Machine-learning estimates, not calculations

Formula & Symmetry & Case & Theory & Remark & Result \\
\hline
ferroelectric orthorhombic hafnium oxide & - & complex formed by a substitutional Na impurity at the Hf site and a substitutional C impurity at the O site (Na$_{\mathrm{Hf}}$–C$_{\mathrm{O}}$) & estimated HSE & shallow levels aren't counted & transition level below conduction band (+5/+3) 4.89 eV \\
3C-SiC & F-43m & Au on C's site next to Ti on C's site & ML-estimated HSE & shallow levels aren't counted & transition level above valence band (0/-1) 1.38 eV \\